Rough figures, taken from calculations and perturbed at random.

Within the approximate r2SCAN+rVV10 with HSE06 band edges approximation, the conduction offset (film less substrate) for CuAlTe2(110) [I-42d] grown on Sb2Te3(0001) [R-3m] takes the value 2.27 eV.
In approximate r²SCAN, the transition level above valence band (0/-1) associated with a defect pair of Sc incorporated on the Hf sublattice and the Li interstitial (Sc(Hf)–Li(i)) in monoclinic hafnium oxide (P2_1/c, #14) (remark: some electrons of Sc_Hf–Li_i(-1) may be the host's own) is about 5.00 eV.
Applied to the Si/Si0.75Ge0.25(001) heterostructure with C replacing an interfacial Ge or Si atom (0.41×10¹⁴ atoms/cm²) (remark: the alloy is an ordered stand-in), approximate r²SCAN gives the segregation energy (from the interior of Si) as about 0.04 eV.
Approximate dielectric-dependent hybrid+SOC | the Ba0.5Sr0.5HfO3–LaYO3 heterointerface on a (001) Ba0.5Sr0.5HfO3 substrate | hole barrier from the first layer into the second | about -0.26 eV
